{"compound": "ZrO2(100) (polar orthorhombic hafnia type) covered by AgMg(110)", "method": "ML-r²SCAN+rVV10 with HSE06 band edges", "n-type Schottky barrier [eV]": 1.00}
{"compound": "Li(110) on SnO2(101) (rutile structure)", "method": "ML-r²SCAN+rVV10 with HSE06 band edges", "n-type Schottky barrier [eV]": -0.49}
{"compound": "ZrO2(001) (baddeleyite type) covered by Mo(110)", "method": "ML-r²SCAN+rVV10 with HSE06 band edges", "n-type Schottky barrier [eV]": 1.17}
{"compound": "ilmenite-type ZnTiO3(0001) covered by Nb(110)", "method": "ML-r²SCAN+rVV10 with HSE06 band edges", "n-type Schottky barrier [eV]": 0.80}
{"compound": "RuAl(110) on PbO(001) (litharge structure)", "method": "ML-r²SCAN+rVV10 with HSE06 band edges", "n-type Schottky barrier [eV]": 0.66}
{"compound": "SiO2(110) (rutile type) covered by Ru(0001)", "method": "ML-r²SCAN+rVV10 with HSE06 band edges", "n-type Schottky barrier [eV]": 3.80}
{"compound": "cuprite-type Cu2O(111) covered by Os(0001)", "method": "ML-r²SCAN+rVV10 with HSE06 band edges", "n-type Schottky barrier [eV]": 1.08}
{"compound": "fluorite-type BaF2(111) covered by Ir(001)", "method": "ML-r²SCAN+rVV10 with HSE06 band edges", "n-type Schottky barrier [eV]": 4.16}
{"compound": "Ba(110) on Si3N4(0001) (α-silicon nitride structure)", "method": "ML-r²SCAN+rVV10 with HSE06 band edges", "n-type Schottky barrier [eV]": 3.21}
{"compound": "molybdite-type MoO3(100) covered by Bi(0001)", "method": "ML-r²SCAN+rVV10 with HSE06 band edges", "n-type Schottky barrier [eV]": 0.43}
{"compound": "Hf-ended orthorhombic perovskite-type SrHfO3(010) covered by W(110)", "method": "ML-r²SCAN+rVV10 with HSE06 band edges", "n-type Schottky barrier [eV]": 2.07}
{"compound": "K(110) on Sr-ended SrHfO3(101) (orthorhombic perovskite structure)", "method": "ML-r²SCAN+rVV10 with HSE06 band edges", "n-type Schottky barrier [eV]": 1.82}
{"compound": "Bi(0001) on BN(110) (zinc blende structure)", "method": "ML-r²SCAN+rVV10 with HSE06 band edges", "n-type Schottky barrier [eV]": 2.21}
{"compound": "Ir(001) on SrF2(110) (fluorite structure)", "method": "ML-r²SCAN+rVV10 with HSE06 band edges", "n-type Schottky barrier [eV]": 4.50}
{"compound": "fluorite-type BaF2(110) covered by Li(110)", "method": "ML-r²SCAN+rVV10 with HSE06 band edges", "n-type Schottky barrier [eV]": 1.56}
{"compound": "wurtzite-type GaN(10−10) covered by Pd(001)", "method": "ML-r²SCAN+rVV10 with HSE06 band edges", "n-type Schottky barrier [eV]": 1.79}
{"compound": "X1 oxyorthosilicate-type La2SiO5(100) covered by Li(110)", "method": "ML-r²SCAN+rVV10 with HSE06 band edges", "n-type Schottky barrier [eV]": 1.29}
{"compound": "In2O3(01−12) (corundum type) covered by Tl(0001)", "method": "ML-r²SCAN+rVV10 with HSE06 band edges", "n-type Schottky barrier [eV]": -0.17}
{"compound": "rhombohedral trifluoride-type AlF3(10−10) covered by V(110)", "method": "ML-r²SCAN+rVV10 with HSE06 band edges", "n-type Schottky barrier [eV]": 3.51}
{"compound": "Ti-ended orthorhombic perovskite-type CaTiO3(010) covered by W(110)", "method": "ML-r²SCAN+rVV10 with HSE06 band edges", "n-type Schottky barrier [eV]": 0.34}
{"compound": "GeO2(101) (rutile type) covered by Sn(100)", "method": "ML-r²SCAN+rVV10 with HSE06 band edges", "n-type Schottky barrier [eV]": 0.61}
{"compound": "fluorite-type BaF2(110) covered by W(110)", "method": "ML-r²SCAN+rVV10 with HSE06 band edges", "n-type Schottky barrier [eV]": 2.89}
{"compound": "Pd(111) on MgSiN2(100) (β-NaFeO2 structure)", "method": "ML-r²SCAN+rVV10 with HSE06 band edges", "n-type Schottky barrier [eV]": 3.62}
{"compound": "scheelite-type LiYF4(112) covered by RuAl(110)", "method": "ML-r²SCAN+rVV10 with HSE06 band edges", "n-type Schottky barrier [eV]": 4.00}
{"compound": "NiAl(110) on ZnAl2O4(001) (spinel structure)", "method": "ML-r²SCAN+rVV10 with HSE06 band edges", "n-type Schottky barrier [eV]": 2.34}
{"compound": "HfO2(−111) (baddeleyite type) covered by Pd(111)", "method": "ML-r²SCAN+rVV10 with HSE06 band edges", "n-type Schottky barrier [eV]": 2.62}
{"compound": "Ti-ended orthorhombic perovskite-type CaTiO3(010) covered by Mo(110)", "method": "ML-r²SCAN+rVV10 with HSE06 band edges", "n-type Schottky barrier [eV]": 0.30}
{"compound": "Mg(0001) on AlF3(11−20) (rhombohedral trifluoride structure)", "method": "ML-r²SCAN+rVV10 with HSE06 band edges", "n-type Schottky barrier [eV]": 1.81}
{"compound": "zircon-type ZrSiO4(101) covered by AgMg(110)", "method": "ML-r²SCAN+rVV10 with HSE06 band edges", "n-type Schottky barrier [eV]": 1.87}
{"compound": "Ca-ended orthorhombic perovskite-type CaZrO3(010) covered by Pb(111)", "method": "ML-r²SCAN+rVV10 with HSE06 band edges", "n-type Schottky barrier [eV]": 2.19}
{"compound": "rock salt-type CaO(001) covered by CuAu(101)", "method": "ML-r²SCAN+rVV10 with HSE06 band edges", "n-type Schottky barrier [eV]": 3.16}
{"compound": "Zn(0001) on MgWO4(010) (wolframite structure)", "method": "ML-r²SCAN+rVV10 with HSE06 band edges", "n-type Schottky barrier [eV]": 0.84}